## Sn₄OF₆ (No. 19)
ML-r2SCAN and HSE06 results
longitudinal g_max: 63 mV m/N

## CsN3O4 (Pca21)
ML-r2SCAN results
longitudinal g_max: 131 mV m/N

## Al₄Sn₃O₁₂ (No. 8)
ML-r2SCAN results
longitudinal g_max: 36 mV m/N

## Na₅Ho₄Si₄O₁₆Br (No. 9)
ML-r2SCAN results
longitudinal g_max: 31 mV m/N

## RbGe₃NbO₉ (No. 188)
ML-r2SCAN results
longitudinal g_max: 5 mV m/N

## K₂NaNd₂Fe₂C₂O₁₂ (No. 156)
ML-r2SCAN+U and HSE06 results
longitudinal g_max: 31 mV m/N

## Li5Ho4Hf4O16F (I-4)
ML-r2SCAN results
longitudinal g_max: 7 mV m/N

## LaSn₃N₅ (No. 19)
ML-r2SCAN results
longitudinal g_max: 21 mV m/N

## MgZnS2 (P-4m2)
ML-r2SCAN results
longitudinal g_max: 52 mV m/N

## Cu₂CdPSe₂S₂ (No. 5)
ML-r2SCAN results
longitudinal g_max: 29 mV m/N

## BaYCuGaO₅ (No. 99)
ML-PBEsol+U results
longitudinal g_max: 84 mV m/N

## LiCdGaS₃ (No. 8)
ML-r2SCAN+rVV10 and r2SCAN results
longitudinal g_max: 74 mV m/N